Learned estimates of DFT results for possibly hypothetical materials (not calculations)

formula & space group & system & functional & remark & result \\
\hline
Mn$_3$CoNi$_2$W$_3$ & Ima2 & - & ML-r²SCAN & - & plasma frequency 2.2 eV \\
Cu host with Sr solute at T = 700 K & - & - & ML-r²SCAN & - & free energy of segregation to grain boundaries -1.9 eV \\
potassium sulfide (K$_2$S) & Fm$\bar{3}$m & point defect Sm$_{\mathrm{K}}$, in the growth that favours it most & ML-r2SCAN with HSE06 band edges & further charges may be stable & formation energy with Fermi level in mid gap -0.4 eV \\
BaIn6O4(VO4)4 & P-1 & - & ML-HSE & - & static dielectric constant 13 \\
CaLaGa2Si2Ge2 & Immm & - & ML-r²SCAN & - & predicted band gap 0.0 eV \\
AgAu$_{14}$Al & P4/mmm & (001) surface & ML-r²SCAN & - & surface energy 1.0 J/m2 \\
BaGe$_2$O$_2$N$_2$ & Pbcn & vacancy-mediated Ba self-diffusion, ion charge: 2, path: the easiest & ML-r2SCAN on a learned potential's paths & - & migration barrier 0.8 eV \\
Na$_2$Ca(O$_2$)$_2$ & I$\bar{4}$2d & point defect V$_{\mathrm{Na}}$ & ML-r2SCAN with HSE06 band edges & further charges may be stable & transition level above valence band (0/-1) 1.6 eV \\